Q: What does ML-r2SCAN give for a neutral Al vacancy in NaCa2Al2Cd2P4 (space group Cmm2) (Al-rich)?
A: The formation energy is 0.82 eV.

Q: What does ML-r2SCAN give for a neutral N vacancy in Zr5BN4 (space group Cmcm) (N-rich)?
A: The formation energy is 3.37 eV.

Q: What does ML-r2SCAN give for V(Rb)⁰ in RbCl·H2O (space group Pmm2) (Rb-rich growth conditions)?
A: The formation energy is 5.49 eV.

Task: estimate the ML-r2SCAN result for a neutral Ba vacancy in Ba9HfAl2Zn6Si7 (space group Pm) (Ba-rich).
Answer: formation energy 2.05 eV

Q: What does ML-r2SCAN give for a neutral Zr vacancy in Ti2Zr3Pt3 (space group Pmmm) (Zr-rich)?
A: The formation energy is 2.32 eV.

Q: What does ML-r2SCAN give for V(Mn)⁰ in KMnW2O8 (space group P-1) (Mn-rich growth conditions)?
A: The formation energy is 6.35 eV.

Task: estimate the ML-r2SCAN result for a neutral Zr vacancy in Zn2ZrO4 (space group Pbam) (Zr-rich).
Answer: formation energy 14.92 eV

Task: estimate the ML-r2SCAN+rVV10 result for V(S)⁰ in ZnHgS2 (space group Pmn21) (S-rich growth conditions).
Answer: formation energy 1.59 eV

Task: estimate the ML-r2SCAN result for a neutral Y vacancy in YIrSn2Ge (space group I4mm) (Y-rich).
Answer: formation energy 2.95 eV

Task: estimate the ML-r2SCAN result for V(N)⁰ in Au2Ti4N3 (space group P-3m1) (N-rich growth conditions).
Answer: formation energy 3.28 eV

Q: What does ML-r2SCAN give for V(O)⁰ in RbZn2(HPO4)(PO4) (space group P-1) (O-rich growth conditions)?
A: The formation energy is 3.98 eV.

Q: What does ML-r2SCAN give for V(Ba)⁰ in BaTcO4Br (space group C2/m) (Ba-rich growth conditions)?
A: The formation energy is 9.71 eV.